Predictions of a model fitted to DFT for known or invented materials:

Crystal & Symmetry & Case & Functional & Enthalpy of dissolution of the solute from its elemental form [eV] \\
\hline
body-centered cubic zinc metal & - & dilute Cu impurity & ML-r²SCAN & 0.1 \\
hexagonal carbon (C) & P6_3/mmc, No. 194 & dilute Bi impurity & ML-r2SCAN+rVV10 & 7.6 \\
rhombohedral elemental antimony (Sb) & R-3m, No. 166 & dilute La impurity & ML-r2SCAN+rVV10 & -1.3 \\
3C-metallic silver & - & dilute Ga impurity & ML-r²SCAN & 0.0 \\